Formula & Space group & Functional & Cohesive energy [eV/atom] \\
\hline
Hf4Sb3Te & P-6m2 & ML-r2SCAN+rVV10 & 5.33 \\
Rb2MnTiSe4 & Fddd & ML-r2SCAN+rVV10 & 3.93 \\
Zn$_{2}$Rh$_{8}$Ge & P4/mmm, tetragonal & ML-r2SCAN & 4.74 \\
In$_{6}$Ni$_{6}$Mg & Immm, orthorhombic & ML-r2SCAN & 3.53 \\
InZn$_{10}$H$_{2}$O$_{10}$F$_{5}$ & P2$_{1}$/m, monoclinic & ML-r2SCAN & 3.79 \\
CaIn16Sn7 & I4/mmm & ML-r2SCAN & 2.63 \\
Eu$_{2}$K$_{4}$TeGe$_{4}$O$_{16}$ & P$\bar{1}$, triclinic & ML-r2SCAN & 4.73 \\
ZnLa$_{3}$CN$_{2}$ & P4/mmm, tetragonal & ML-r2SCAN & 5.28 \\
RuSi & P63/mmc & ML-r2SCAN+rVV10 & 6.14 \\
Y3Ni2Sb12Pd5 & P4/nmm & ML-r2SCAN & 3.91 \\
Nb24V3Si4Ni & R3m & ML-r2SCAN & 6.21 \\
NiPt2Sn3 & C2/m & ML-r2SCAN & 4.74 \\
ZrZnCsTe$_{3}$ & P2$_{1}$/m, monoclinic & ML-r2SCAN+rVV10 & 3.65 \\
Mg14Ta2Ti2B2Ru3 & I4mm & ML-r2SCAN & 3.63 \\
SnRu$_{2}$Dy$_{2}$ & R$\bar{3}$m, rhombohedral & ML-r2SCAN & 5.36 \\
BaCaCu2Ge2 & Pm & ML-r2SCAN & 3.68 \\
SnNa$_{6}$Cl$_{8}$ & Fm$\bar{3}$m, cubic & ML-r2SCAN+rVV10 & 3.29 \\
Rb3PaGe2S6 & C2/m & ML-r2SCAN+rVV10 & 4.29 \\
Sc$_{8}$GeAs$_{5}$ & I$\bar{4}$, tetragonal & ML-r2SCAN & 4.89 \\
LaIF$_{4}$ & C2/c, monoclinic & ML-r2SCAN & 4.66 \\
AuRh$_{2}$Ba$_{6}$ & P$\bar{3}$1m, trigonal & ML-r2SCAN & 3.28 \\
Cr$_{3}$Sb$_{8}$AsRu$_{4}$O$_{24}$ & R3, rhombohedral & ML-r2SCAN & 4.67 \\
Nb$_{12}$N$_{13}$ & P6$_{3}$/m, hexagonal & ML-r2SCAN & 6.87 \\
Na$_{4}$SO$_{4}$ & I$\bar{4}$2m, tetragonal & ML-r2SCAN & 3.71 \\